amorphous Ge23Ga19Si4Se54 by ML-HSE06 (remark: a learned potential made the glass) => predicted band gap E$_{g}$ excluding band-tail states 2.18 eV
Ge$_{0.39}$Si$_{0.21}$Te$_{0.4}$ glass by ML-HSE06 (remark: a learned potential made the glass) => predicted band gap E$_{g}$ excluding band-tail states 1.40 eV
AlGaO$_{x}$N$_{y}$ glass (Al:Ga = 60:40, O:N = 80:20) by ML-HSE06 (remark: a learned potential made the glass) => predicted gap with tail states 3.76 eV
Ge$_{0.08}$Sb$_{0.18}$Te$_{0.68}$S$_{0.06}$ glass by ML-r2SCAN+D3 (remark: a learned potential made the glass) => predicted band gap E$_{g}$ excluding band-tail states 0.94 eV
MgSiO$_{x}$N$_{y}$ glass (Mg:Si = 53:47, O:N = 64:36) by ML-r²SCAN (remark: a learned potential made the glass) => predicted gap with tail states 3.13 eV
YSiTaO$_{x}$N$_{y}$ glass (Y:Si:Ta = 47:31:22, O:N = 61:39) by ML-HSE06 (remark: a learned potential made the glass) => predicted gap with tail states 3.76 eV
SiAlTaO$_{x}$N$_{y}$ glass (Si:Al:Ta = 56:32:12, O:N = 63:37) by ML-HSE06 (remark: a learned potential made the glass) => predicted gap with tail states 3.76 eV
Ti$_{0.71}$Si$_{0.29}$O$_{2}$ glass by ML-r²SCAN (remark: a learned potential made the glass) => predicted gap with tail states 2.93 eV
Ga$_{0.31}$Se$_{0.69}$ glass by ML-r2SCAN+D3 (remark: a learned potential made the glass) => predicted band gap E$_{g}$ excluding band-tail states 1.55 eV
Si$_{0.59}$Ta$_{0.33}$Y$_{0.08}$O$_{2.125}$ glass by ML-HSE06 (remark: a learned potential made the glass) => predicted gap with tail states 5.14 eV
titanium magnesium silicon oxide glass (Mg/(Ti+Mg+Si) = 0.34, Si/(Ti+Mg+Si) = 0.25) by ML-HSE06 (remark: a learned potential made the glass) => predicted gap with tail states 4.34 eV
Ge$_{0.47}$As$_{0.04}$Te$_{0.23}$S$_{0.26}$ glass by ML-HSE06 (remark: a learned potential made the glass) => predicted band gap E$_{g}$ excluding band-tail states 1.57 eV
Ga$_{0.57}$Te$_{0.31}$S$_{0.12}$ glass by ML-HSE06 (remark: a learned potential made the glass) => predicted band gap E$_{g}$ excluding band-tail states 1.81 eV
amorphous Si71Y21Ti8 oxynitride with 17% N by ML-HSE06 (remark: a learned potential made the glass) => predicted gap with tail states 3.83 eV
Sb–Te glass (10 at.% Sb and 90 at.% Te) by ML-HSE06 (remark: a learned potential made the glass) => predicted band gap E$_{g}$ excluding band-tail states 1.06 eV
amorphous Ge31Si20S49 by ML-HSE06 (remark: a learned potential made the glass) => predicted band gap E$_{g}$ excluding band-tail states 2.27 eV